Properties predicted by machine learning for real and hypothetical materials:

crystal, space group, system, functional, remark, result
hexagonal ThNi2 (10-11)/orthorhombic BeO2H2 (011), -, -, ML-r²SCAN+rVV10, this method failed a lab check, work of separation 0.9 J/m²
CaMgB2O5, P-1, -, ML-HSE06, -, estimated band gap 7.0 eV
Hf4Te3H4S, R3m, (11-20) surface, ML-r²SCAN, -, surface energy 1.0 J/m²
amorphous Si0.73Sc0.2Ti0.07O0.97N0.62, -, -, ML-r²SCAN, a learned potential made the glass, estimated gap with tail states 2.3 eV
BaLaTa2O3N3, P3m1, -, ML-r²SCAN, -, shear modulus 80 GPa
bilayer TaCoTe2, -, -, ML-r²SCAN+rVV10, this method failed a lab check, work of separation 0.37 J/m²
β-Al0.75In0.25GaO3/β-Al0.5In0.5GaO3 on β-In0.25Ga1.75O3(−201), -, -, an ML model of a dielectric-dependent hybrid + SOC, this method failed a lab check, hole barrier from the first layer into the second -0.3 eV
amorphous SiO2/HfO2 with an oxide layer of 75% Sn and 25% In, -, -, ML-r²SCAN, a learned potential made the glass; this method failed a lab check; the HfO2 is largely crystalline, threshold shift -0.04 V
TaZn4Cu3Au, Cmmm, -, ML-r²SCAN, -, bulk modulus 145 GPa
Ba2Ni, P63mc, (10-11) surface, ML-r²SCAN, -, surface energy 0.3 J/m²
TlZnCl3, P1, -, ML-r²SCAN+rVV10, -, mean electron mass 0.9 electron masses
cinnabar-type mercury telluride, -, "Bi_Te defect, Δμ at the growth limit of lowest defect ΔHf", ML-r²SCAN+rVV10 with HSE06 band edges, further charges may be stable, formation energy with Fermi level in mid gap 0.5 eV
SrMg2Ag2Sn2, R-3m, -, ML-r²SCAN, -, shear modulus 28 GPa
"LaGaxSc1−xO3 (x = 0.75)/NaTaxSb1−xO3 (x = 0.5) interface, strained to K0.5Na0.5NbO3 (001)", -, -, an ML model of a dielectric-dependent hybrid + SOC, this method failed a lab check, hole barrier from the first layer into the second 0.4 eV
magnesium (0001) on yttrium orthovanadate (110), -, -, ML-r²SCAN+rVV10 with HSE06 band edges, -, electron barrier 0.2 eV
LaAuZnSi2, I-4m2, -, ML-r²SCAN, -, shear modulus 49 GPa
amorphous Si0.62Zr0.22Ca0.16O0.534N0.871, -, -, ML-r²SCAN+rVV10, a learned potential made the glass, density 3.5 g/cm³
RhMoTe4, P-6m2, -, ML-HSE06+D3, -, estimated band gap 0.0 eV
SbV4O12, P-1, -, ML-r²SCAN, -, mean electron mass 4 electron masses
amorphous 87HfO2·13Sc2O3, -, -, ML-r²SCAN+rVV10, a learned potential made the glass, formation energy -3.8 eV/atom
ZrH2S, R3m, -, "ML-r²SCAN+rVV10, without spin-orbit coupling, averaged at 300 K, over all directions", -, mean hole mass 0.23 mₑ
Rb8Th3SnS12, P4cc, -, ML-r²SCAN+rVV10, -, hole mass 2.1 m_e
CdZnGa3As3S2, P-1, -, ML-r²SCAN, -, shear modulus 36 GPa
CoRh2Pt9, P2/m, -, ML-r²SCAN, -, plasma frequency 5.4 eV